Properties predicted by machine learning for real and hypothetical materials (not first-principles results)

Within ML-r2SCAN meta-GGA, monoclinic Pb2YSbO6 in C2/c is found to have an effective mass of holes of 1.8 m_0.